Machine-learning estimates for possibly hypothetical materials (not first-principles results):

monolayer Bi2Te3 on CoSi2(110)
functional: ML-r²SCAN+rVV10 with HSE06 band edges
remark: this method failed a lab check
electron barrier height: -0.61 eV